# Estimates from a network trained on simulations

[ML-r2SCAN] Dy3Ni13B2 (P6/mmm): total density of states (TDOS) at E_F = 0.501 per eV per atom
[ML-r2SCAN] Ge4TlBiAs4 (P2/m): total density of states (TDOS) at E_F = 0.126 per eV per atom
[ML-r2SCAN] MnRu5Ge2 (I41/amd): total density of states (TDOS) at E_F = 0.65 per eV per atom
[ML-r2SCAN] ScRhZn (P-62m): total density of states (TDOS) at E_F = 0.595 per eV per atom